At the ML-HSE06 level, a-Ge14As28Se58 (remark: a learned potential made the glass) shows a predicted energy gap excluding band tails of 2.25 eV.

At the ML-HSE06 level, amorphous 31.6Al2O3·63.2MgO·5.3SiO2 (remark: a learned potential made the glass) shows a predicted Eg including tail states of 4.78 eV.

At the ML-HSE06 level, amorphous Ta52Si38La10 oxynitride with 19% N (remark: a learned potential made the glass) shows a predicted Eg including tail states of 3.79 eV.

According to ML-HSE06, a-Si19Te81 (remark: a learned potential made the glass) has a predicted energy gap excluding band tails of 1.47 eV.

At the ML-r2SCAN level, amorphous 75.2Al2O3·8.3Ta2O5·16.5SiO2 (remark: a learned potential made the glass) shows a predicted Eg including tail states of 4.07 eV.

At the ML-r2SCAN level, amorphous 29.1Al2O3·58.2GeO2·12.8La2O3 (remark: a learned potential made the glass) shows a predicted Eg including tail states of 3.88 eV.

According to ML-HSE06, a-Ga17Te24Se12S47 (remark: a learned potential made the glass) has a predicted energy gap excluding band tails of 1.58 eV.

At the ML-HSE06 level, amorphous 72.6SiO2·15.3Sc2O3·12.1Ta2O5 (remark: a learned potential made the glass) shows a predicted Eg including tail states of 5.28 eV.